Approximate values: calculated results with some random noise added.

Going by approximate r2SCAN, the top of the highest hop in which the guest moves for vacancy-mediated sulfur diffusion on the oxygen sublattice in hexagonal lanthanum(III) oxide (P-3m1, neutral) (remark: At the highest saddle the closed shell isn't the lowest electronic state; In r2SCAN a state with 2 unpaired electrons is lower at the lowest form or the saddle, and no path was calculated in it) should be about 3.17 eV.
In the approximate r2SCAN description of vacancy-mediated nitrogen diffusion on the oxygen sublattice in bixbyite yttrium(III) oxide (Ia-3, -1 charge state) (remark: At the highest saddle the closed shell isn't the lowest electronic state), the top of the highest hop in which the guest moves is about 2.4 eV.
The migration barrier (along [0 0 1]) obtained with approximate r2SCAN for Li migration by the interstitial mechanism in Si3N4 (P63/m, β-phase, charge +1) is about 0.3 eV.
Estimated transition level above valence band (+2/+1) for C on Si's site next to interstitial Na in alpha-quartz SiO2 (P3221) (remark: C_Si–Na_i can rearrange into a lower defect) (approximate PBE0): 0.77 eV.
Approximate HSE06 puts the metastable transition level below conduction band (+1/0) for O_i-H_i in baddeleyite-type hafnium dioxide at about 3.28 eV.
Within the approximate r2SCAN+rVV10 with HSE06 band edges approximation, the electron barrier from the lower sheet into the upper for SnSe2 on SnS (remark: unreliable, as it has next to no gap) takes the value -1.29 eV.
System: O_i-H_i in indium gallium zinc oxide (P2/m, ordered alloy); functional: approximate HSE06; binding energy (positive if they attract) (between neutral defects): 0.19 eV.
Turning to Si0.5Ge0.5 contacted by amorphous Ti0.50(Si,Ge)0.50 with indium substituted for germanium at site 11 of the film (adjacent to 4 Ti, 2 Ge and 1 Si, wide sample 4), the approximate r2SCAN (VASP, unrelaxed, spin orbit: False) shift of the electron barrier amounts to about -0.12 eV.
Approximate r2SCAN+rVV10 with HSE06 band edges electron barrier from the lower sheet into the upper for WSeS on Mo0.25W0.75Se2: about -0.6 eV.
The approximate r2SCAN result for the top of the highest hop in which the guest moves of vacancy-mediated chlorine diffusion on the oxygen sublattice in rutile germanium oxide (P42/mnm, +3 charge state) (remark: The guest and the vacancy have formal charges of one sign, so they may repel, and be kept together only by the definition) is 0.9 eV.
